Machine-learning estimates, not calculations

Crystal  Space group  Case  Method  Result
gallium nitride  -  P_Ga–Cu_Ga center  ML-estimated HSE06 hybrid DFT  pair binding energy for Cu_Ga²⁻ + P_Ga²⁺ → (Cu_Ga-P_Ga)⁰ (> 0 is attractive) 1.97 eV
α-quartz silica  -  Sn_Si–Sc_Si center  ML-estimated HSE06 hybrid DFT  pair binding energy for Sc_Si⁰ + Sn_Si⁰ → (Sc_Si-Sn_Si)⁰ (> 0 is attractive) 0.2 eV
silicon  -  Naᵢ–Sb_Si center  ML-estimated HSE06 hybrid DFT  pair binding energy for Fermi level at the conduction band minimum (> 0 is attractive) -0.05 eV
2H-WS2  P63/mmc  B on W's site next to O on S's site  ML-predicted HSE06 hybrid DFT  pair binding energy for Fermi level in the middle of the gap (> 0 is attractive) 0.11 eV